## magnesium silicon nitride (MgSiN2) (space group I4_1/amd), (100) surface plane
ML-r²SCAN+rVV10 results
ionization energy: 4.41 eV

## Ba2SrCeY2TiO10(02-21) slab (space group R3)
ML-r²SCAN results
ionization energy: 4.79 eV

## Co2Ge2S7(111) slab (space group C2/c)
ML-r²SCAN results
ionization energy: 5.88 eV

## Ga4AsP3 (space group P63mc), (10-10) surface
ML-r²SCAN+rVV10 results
ionization energy: 5.37 eV

## Li2ZnSnS4 (space group Pc), (010) surface
ML-r²SCAN+rVV10 results
ionization energy: 6.49 eV

## Li2Ni5MnO8(001) slab (space group Immm)
ML-r²SCAN results
ionization energy: 4.64 eV

## CsTlSe5(011) slab (space group Cmcm)
ML-r²SCAN+rVV10 results
ionization energy: 4.60 eV

## calcium oxide (CaO) (space group Pm-3m), (221) surface plane
ML-r²SCAN+rVV10 results
ionization energy: 3.98 eV

## Sb2Si3S6(1-11) slab (space group P-1)
ML-r²SCAN+rVV10 results
ionization energy: 5.54 eV

## Li3RuO4 (space group P2/c), (010) surface
ML-r²SCAN results
ionization energy: 5.13 eV

## ordered Mg0.4Zn0.6Se(116) slab (space group I-4m2)
ML-r²SCAN+rVV10 results
ionization energy: 6.19 eV

## MgGe11O17(0001) slab (space group P6_3/mmc)
ML-r²SCAN results
ionization energy: 5.71 eV

## RbTa3Mo2O14(0001) slab (space group P-3m1)
ML-r²SCAN results
ionization energy: 6.76 eV

## pyrochlore Nd2Pt2O7(111) slab
ML-r²SCAN results
remark: 4f levels left out
ionization energy: 4.93 eV

## Mg24HgZn7O32(100) slab (space group Pm-3m)
ML-r²SCAN results
ionization energy: 4.40 eV

## NaBi2NbO6 (space group Pa-3), (100) surface
ML-r²SCAN+rVV10 results
ionization energy: 6.24 eV